ML estimates for possibly hypothetical materials (not first-principles results)

SnAs₄Se₇(101̄8) surface [P3̄m1], from the bulk band edges by ML-r2SCAN+rVV10 → ionization potential 4.86 eV
BaCd₂Te₂Se [Cmc2₁] by ML-r2SCAN+rVV10 → predicted band gap 1.66 eV